Estimates, from a fitted model

Columns: ML-estimated bulk modulus [gigapascals]; ML-estimated Debye temperature [K]; ML-estimated linear thermal expansion coefficient [×10⁻⁶ K⁻¹]
Sc0.64Zr0.1F3.36 = 29.7 344 15.5
NiHO₂ = 106 492 11.2
Sb₂Cu₅ = 100 278 18.8
Al₂HI₃O₁₁ = 35.3 315 21.8
Fe₂AlTa = 207 519 8.0